{"formula": "Sr2Ga2SeS4(0001) surface", "sg": "P-3m1", "xc": "ML-r2SCAN+rVV10", "predicted surface electronic gap [eV]": 0.53}
{"formula": "Ba2ThTiO6", "sg": "Cccm", "xc": "ML-r²SCAN", "vib. free energy (298 K) [meV per atom]": 9}